Estimates for ideal, clean interfaces

Calculations on HfSi (110) deposited on Rb₂S (110) with ML-r²SCAN+rVV10 (remark: this method failed a lab check: work of separation) yield a work of separation of 1.2 J/m².
Calculations on HfN (100) deposited on ZrB₂ (0001) with ML-r²SCAN+rVV10 yield a work of separation of 3.8 J/m².